These calculated values have been blurred a little, so none is exact.

For the E(impurity at interface) − E(impurity in bulk Si) of Na as an interstitial at the interface of Si0.75Ge0.25 on Si(001) (0.84×10¹⁴ per cm²) (remark: the alloy is an ordered stand-in), approximate r2SCAN meta-GGA yields -0.2 eV.
Here the metastable (-/2-) charge transition level above the VBM for S on O's site next to a vacancy of Ga in beta-Ga2O3 (C2/m) (remark: S_O–v_Ga can rearrange into a lower defect) is given by approximate r2SCAN meta-GGA as 2.0 eV.
The approximate r2SCAN meta-GGA Gibbs free energy of grain boundary segregation for a solid solution of germanium in iridium at a temperature of 600 K is about -1.0 eV.
Question: For Sc(Hf)–Mg(Hf) in ferroelectric orthorhombic HfO2 (remark: the host may rearrange around Mg_Hf–Sc_Hf(+1); the host may rearrange around Mg_Hf(+1)), what is the binding energy (Mg(Hf)[+] + Sc(Hf)[0] → (Mg(Hf)-Sc(Hf))[+], isolated defects minus complex) in approximate PBE0? Answer: about 0.87 eV.
Note on Mg in place of Al or Ga at the interface of AlAs on GaAs(001) (1.56×10¹⁴ per cm²): segregation energy from bulk AlAs with approximate HSE06 hybrid DFT is -0.11 eV.
With exchange and correlation described by approximate r²SCAN+rVV10, the ideal work of separation (W_sep) for a PaAs(100)/TiAlN2(001) [rock salt (100)] junction is about 2.3 J m-2.
Next is F interstitial migration in zircon-type ZrSiO4 (+1 charge state) (remark: At the highest saddle the closed shell isn't the lowest electronic state), where approximate r2SCAN meta-GGA puts the Em (3D, upper bound) at 2.0 eV.
The approximate r2SCAN meta-GGA value of the migration barrier along [1 0 0] for Be interstitial migration in ordered ferroelectric Hf0.5Zr0.5O2 (+2 charge state) is about 1.0 eV.
Approximate r2SCAN meta-GGA predicts the shift of the VBO and CBO (In0.25Ga0.75As − GaAs) for Sc_Ga or Sc_In at the In0.25Ga0.75As/GaAs(001) interface (0.78·10¹⁴ at./cm²) to be 0.0 eV.
Result for the 2D heterostructure WSeS/Mo0.5W0.5Se2 (remark: this method failed a lab check: barrier for holes), approximate r²SCAN+rVV10 with HSE06 band edges level, valence band offset ΔEv (positive if lower in the top layer): about 0.27 eV.
[approximate r2SCAN meta-GGA] The dopant energy in bulk In0.5Al0.5P relative to bulk In0.5Ga0.5P for Sc replacing Al, Ga or In at the interface of In0.5Al0.5P grown on (001) In0.5Ga0.5P (1.55·10¹⁴ at./cm²) is about 0.1 eV.
The p-SBH for NbCr2 on F-terminated diamond(111) (remark: this method failed its lab check), according to approximate r²SCAN with HSE06 band edges, is 4.8 eV.
Based on approximate HSE06 + SOC, the conduction band offset ΔEc (positive if lower in the first layer) for the InAlP (In content 25%)/In0.3125Al0.1875Ga0.5P heterojunction on a (001) AlP substrate is estimated at 0.04 eV.
Property: unrelaxed work of adhesion; system: a film of Al3Re on a-SiO2 (remark: a learned potential made the glass); approximate r2SCAN meta-GGA value: 1.17 J m-2.
With approximate r2SCAN meta-GGA, the monovacancy formation energy for the Zr–vacancy pair moving on the Ta sublattice in bcc Ta is 3.23 eV.
What does approximate r²SCAN with HSE06 band edges give for the n-SBH of Ta2Co/AlN(000-1) (remark: this method failed its lab check)? about 2.43 eV.
The table lists the approximate HSE06 hybrid DFT binding energy (neutral defects, isolated defects minus complex) for O(i)–Ge(Si) in alpha-quartz SiO2 (P3221) as 0.86 eV.
The table lists the approximate r²SCAN+rVV10 with HSE06 band edges conduction band offset ΔEc (positive if lower in the substrate) for F-43m AlSb(110) on I4mm BaSrTi2O6(100) [perovskite (110)] as 0.78 eV.
